Ho2SbO2 (I4/mmm)
functional: ML-r²SCAN
remark: probably metallic, and in good metals electrons carry most of the heat
κph,min: 0.65 W/mK

HfPd2Pt6 (Immm)
functional: ML-r²SCAN
remark: probably metallic, and in good metals electrons carry most of the heat
κph,min: 0.73 W/mK